# A fitted model's guesses for materials that may not exist

Ag$_{2}$HgSiTe$_{3}$S in Cm, monoclinic; ML-r²SCAN+rVV10 and r²SCAN; square of the largest thickness-shear coupling factor k: 12.5 %
MnFeCr$_{2}$O$_{6}$ in P1, triclinic; ML-PBEsol+U; square of the largest thickness-shear coupling factor k: 3.0 %
InB$_{2}$N$_{3}$ in Cmc2$_{1}$, orthorhombic; ML-DFT-r2SCAN; square of the largest thickness-shear coupling factor k: 3.9 %
KNi(SiO3)F in P-6c2; ML-r²SCAN+U and HSE06; square of the largest thickness-shear coupling factor k: 0.1 %
Ac3BiO6 in Cmc21; ML-DFT-r2SCAN; square of the largest thickness-shear coupling factor k: 3.8 %
Y$_{3}$AgSnSe$_{7}$ in P6$_{3}$, hexagonal; ML-r²SCAN+rVV10 and r²SCAN; square of the largest thickness-shear coupling factor k: 9.6 %
Y$_{5}$W$_{4}$Mo$_{2}$O$_{26}$ in P4mm, tetragonal; ML-r²SCAN+U and HSE06; square of the largest thickness-shear coupling factor k: 0.3 %
Hf$_{3}$PbO$_{8}$ in P1, triclinic; ML-DFT-r2SCAN; square of the largest thickness-shear coupling factor k: 5.0 %
Ag$_{2}$B$_{2}$TeS$_{3}$ in P1, triclinic; ML-DFT-r2SCAN; square of the largest thickness-shear coupling factor k: 5.1 %
GaTiMoO$_{6}$ in P4$_{2}$nm, tetragonal; ML-r²SCAN+U and HSE06; square of the largest thickness-shear coupling factor k: 0.8 %
Ca$_{2}$LaAlS$_{5}$ in Cmc2$_{1}$, orthorhombic; ML-r²SCAN+rVV10 and r²SCAN; square of the largest thickness-shear coupling factor k: 3.3 %
La$_{3}$InO$_{7}$ in P2$_{1}$2$_{1}$2$_{1}$, orthorhombic; ML-r²SCAN+U and HSE06; square of the largest thickness-shear coupling factor k: 0.4 %
Cu$_{4}$ZrS$_{4}$ in I$\bar{4}$2m, tetragonal; ML-r²SCAN+rVV10 and r²SCAN; square of the largest thickness-shear coupling factor k: 0.4 %
RbScGeS$_{4}$ in P2$_{1}$, monoclinic; ML-DFT-r2SCAN; square of the largest thickness-shear coupling factor k: 0.5 %
Nd$_{4}$Zr$_{3}$O$_{12}$ in P1, triclinic; ML-DFT-r2SCAN; square of the largest thickness-shear coupling factor k: 5.2 %
SrScAsO$_{6}$ in C2, monoclinic; ML-r²SCAN+U and HSE06; square of the largest thickness-shear coupling factor k: 2.7 %
BaMgTeSe in R3m, rhombohedral; ML-r²SCAN+rVV10 and r²SCAN; square of the largest thickness-shear coupling factor k: 2.1 %
KAsF4 in P21; ML-DFT-r2SCAN; square of the largest thickness-shear coupling factor k: 5.9 %
SrBaZnSb2 in Cmc21; ML-r²SCAN+rVV10 and r²SCAN; square of the largest thickness-shear coupling factor k: 25.0 %
boron phosphide in F$\bar{4}$3m, cubic; ML-DFT-r2SCAN; square of the largest thickness-shear coupling factor k: 0.1 %
ScAgTeSe in P2$_{1}$, monoclinic; ML-r²SCAN+rVV10 and r²SCAN; square of the largest thickness-shear coupling factor k: 2.5 %
AgCd2YS4 in Cm; ML-r²SCAN+rVV10 and r²SCAN; square of the largest thickness-shear coupling factor k: 8.0 %
Ba4Tl6O13 in Iba2; ML-DFT-r2SCAN; square of the largest thickness-shear coupling factor k: 1.6 %
Zn$_{4}$Si$_{4}$GeB$_{6}$O$_{23}$ in Cc, monoclinic; ML-DFT-r2SCAN; square of the largest thickness-shear coupling factor k: 0.5 %